Within ML-DFT (r2SCAN), an amorphous SiO2–HfO2 dielectric stack incorporating a layer of P–V–O with cation fractions of 75% P and 25% V (remark: a learned potential made the glass; this method failed a lab check; the HfO2 is largely crystalline) is found to have a Vt shift of -0.457 V.

an amorphous SiO2–HfO2 dielectric stack incorporating a layer of Na–Nb–O with cation fractions of 75% Na and 25% Nb was studied in ML-DFT (r2SCAN) (remark: a learned potential made the glass; this method failed a lab check; the HfO2 is largely crystalline), where its Vt shift equals -1.374 V.

Within ML-DFT (r2SCAN), amorphous SiO2/HfO2 with an oxide layer of 50% Ca and 50% Dy (remark: a learned potential made the glass; this method failed a lab check; the HfO2 is largely crystalline) is found to have a Vt shift of -0.663 V.

Within ML-DFT (r2SCAN), a-SiO2/(Ge,Nb)Ox/a-HfO2 (interlayer with Ge:Nb = 50:50 and 10.9×10¹⁴ cations cm⁻²) (remark: a learned potential made the glass; this method failed a lab check; the HfO2 is largely crystalline) is found to have a Vt shift of -0.155 V.

an amorphous SiO2–HfO2 dielectric stack incorporating a layer of Sr–Ti–O with cation fractions of 50% Sr and 50% Ti was studied in ML-DFT (r2SCAN) (remark: a learned potential made the glass; this method failed a lab check; the HfO2 is largely crystalline), where its Vt shift equals -0.628 V.

an amorphous SiO2–HfO2 dielectric stack incorporating a layer of La–Na–O with cation fractions of 75% La and 25% Na was studied in ML-DFT (r2SCAN) (remark: a learned potential made the glass; this method failed a lab check; the HfO2 is largely crystalline), where its Vt shift equals -0.969 V.

amorphous SiO2/HfO2 with an oxide layer of 75% Lu and 25% P was studied in ML-DFT (r2SCAN) (remark: a learned potential made the glass; this method failed a lab check; the HfO2 is largely crystalline), where its Vt shift equals -0.247 V.

Within ML-DFT (r2SCAN), an amorphous SiO2–HfO2 dielectric stack incorporating a layer of In–Sn–O with cation fractions of 50% In and 50% Sn (remark: a learned potential made the glass; this method failed a lab check; the HfO2 is largely crystalline) is found to have a Vt shift of -0.083 V.

an amorphous SiO2–HfO2 dielectric stack incorporating a layer of Li–Zr–O with cation fractions of 75% Li and 25% Zr was studied in ML-DFT (r2SCAN) (remark: a learned potential made the glass; this method failed a lab check; the HfO2 is largely crystalline), where its Vt shift equals -0.739 V.

Within ML-DFT (r2SCAN), an amorphous SiO2–HfO2 dielectric stack incorporating a layer of C–Al–O with cation fractions of 75% C and 25% Al (remark: a learned potential made the glass; this method failed a lab check; the HfO2 is largely crystalline) is found to have a Vt shift of -0.359 V.

an amorphous SiO2–HfO2 dielectric stack incorporating a layer of Mg–Tl–O with cation fractions of 75% Mg and 25% Tl was studied in ML-DFT (r2SCAN) (remark: a learned potential made the glass; this method failed a lab check; the HfO2 is largely crystalline), where its Vt shift equals -0.613 V.

Within ML-DFT (r2SCAN), a-SiO2/(P,Ti)Ox/a-HfO2 (interlayer with P:Ti = 50:50 and 3.6×10¹⁴ cations cm⁻²) (remark: a learned potential made the glass; this method failed a lab check; the HfO2 is largely crystalline) is found to have a Vt shift of -0.310 V.

an amorphous SiO2–HfO2 dielectric stack incorporating a layer of Ta–Tl–O with cation fractions of 50% Ta and 50% Tl was studied in ML-DFT (r2SCAN) (remark: a learned potential made the glass; this method failed a lab check; the HfO2 is largely crystalline), where its Vt shift equals -0.667 V.

Within ML-DFT (r2SCAN), amorphous SiO2/HfO2 with an oxide layer of 50% Dy and 50% Li (remark: a learned potential made the glass; this method failed a lab check; the HfO2 is largely crystalline) is found to have a Vt shift of -0.677 V.

an amorphous SiO2–HfO2 dielectric stack incorporating a layer of Ce–U–O with cation fractions of 50% Ce and 50% U was studied in ML-DFT (r2SCAN) (remark: a learned potential made the glass; this method failed a lab check; the HfO2 is largely crystalline), where its Vt shift equals -0.389 V.

a stack with Pm oxide between amorphous SiO2 and amorphous HfO2 was studied in ML-DFT (r2SCAN) (remark: a learned potential made the glass; this method failed a lab check; the HfO2 is largely crystalline), where its Vt shift equals -0.546 V.

amorphous SiO2/HfO2 with an oxide layer of 50% Tc and 50% P was studied in ML-DFT (r2SCAN) (remark: a learned potential made the glass; this method failed a lab check; the HfO2 is largely crystalline), where its Vt shift equals -0.333 V.

an amorphous SiO2–HfO2 dielectric stack incorporating a layer of In–Lu–O with cation fractions of 50% In and 50% Lu was studied in ML-DFT (r2SCAN) (remark: a learned potential made the glass; this method failed a lab check; the HfO2 is largely crystalline), where its Vt shift equals -0.171 V.

Within ML-DFT (r2SCAN), a-SiO2/(Po,Y)Ox/a-HfO2 (interlayer with Po:Y = 50:50 and 3.6×10¹⁴ cations cm⁻²) (remark: a learned potential made the glass; this method failed a lab check; the HfO2 is largely crystalline) is found to have a Vt shift of -0.736 V.

Within ML-DFT (r2SCAN), an amorphous SiO2–HfO2 dielectric stack incorporating a layer of Te–Li–O with cation fractions of 75% Te and 25% Li (remark: a learned potential made the glass; this method failed a lab check; the HfO2 is largely crystalline) is found to have a Vt shift of -0.967 V.

Within ML-DFT (r2SCAN), amorphous SiO2/HfO2 with an oxide layer of Ga, at 3.6×10¹⁴ cations/cm² (remark: a learned potential made the glass; this method failed a lab check; the HfO2 is largely crystalline) is found to have a Vt shift of 0.134 V.

a-SiO2/(Mg,Po)Ox/a-HfO2 (interlayer with Mg:Po = 50:50 and 3.6×10¹⁴ cations cm⁻²) was studied in ML-DFT (r2SCAN) (remark: a learned potential made the glass; this method failed a lab check; the HfO2 is largely crystalline), where its Vt shift equals -0.691 V.

an amorphous SiO2–HfO2 dielectric stack incorporating a layer of P–Eu–O with cation fractions of 75% P and 25% Eu was studied in ML-DFT (r2SCAN) (remark: a learned potential made the glass; this method failed a lab check; the HfO2 is largely crystalline), where its Vt shift equals -0.468 V.

Within ML-DFT (r2SCAN), an amorphous SiO2–HfO2 dielectric stack incorporating a layer of Sn–Al–O with cation fractions of 75% Sn and 25% Al (remark: a learned potential made the glass; this method failed a lab check; the HfO2 is largely crystalline) is found to have a Vt shift of 0.023 V.

Within ML-DFT (r2SCAN), an amorphous SiO2–HfO2 dielectric stack incorporating a layer of Nd–Ga–O with cation fractions of 50% Nd and 50% Ga (remark: a learned potential made the glass; this method failed a lab check; the HfO2 is largely crystalline) is found to have a Vt shift of -0.309 V.

Within ML-DFT (r2SCAN), an amorphous SiO2–HfO2 dielectric stack incorporating a layer of Mo–Bi–O with cation fractions of 75% Mo and 25% Bi (remark: a learned potential made the glass; this method failed a lab check; the HfO2 is largely crystalline) is found to have a Vt shift of -0.406 V.

an amorphous SiO2–HfO2 dielectric stack incorporating a layer of Ac–Y–O with cation fractions of 75% Ac and 25% Y was studied in ML-DFT (r2SCAN) (remark: a learned potential made the glass; this method failed a lab check; the HfO2 is largely crystalline), where its Vt shift equals -0.562 V.

Within ML-DFT (r2SCAN), amorphous SiO2/HfO2 with an oxide layer of 75% Gd and 25% Po (remark: a learned potential made the glass; this method failed a lab check; the HfO2 is largely crystalline) is found to have a Vt shift of -0.723 V.

an amorphous SiO2–HfO2 dielectric stack incorporating a layer of Nb–Y–O with cation fractions of 50% Nb and 50% Y was studied in ML-DFT (r2SCAN) (remark: a learned potential made the glass; this method failed a lab check; the HfO2 is largely crystalline), where its Vt shift equals -0.198 V.

Within ML-DFT (r2SCAN), a stack with Rb oxide between amorphous SiO2 and amorphous HfO2 (remark: a learned potential made the glass; this method failed a lab check; the HfO2 is largely crystalline) is found to have a Vt shift of -2.192 V.

an amorphous SiO2–HfO2 dielectric stack incorporating a layer of Rb–Ce–O with cation fractions of 75% Rb and 25% Ce was studied in ML-DFT (r2SCAN) (remark: a learned potential made the glass; this method failed a lab check; the HfO2 is largely crystalline), where its Vt shift equals -1.559 V.

amorphous SiO2/HfO2 with an oxide layer of 75% Tm and 25% U was studied in ML-DFT (r2SCAN) (remark: a learned potential made the glass; this method failed a lab check; the HfO2 is largely crystalline), where its Vt shift equals -0.158 V.